Task: estimate the ML-r²SCAN result for tetragonal NdPt2B2Se [#139].
Answer: shear modulus 42.8 GPa

Q: What does ML-r²SCAN give for Bi2ZrSnS6 [P21/m]?
A: The shear modulus is 15.7 GPa.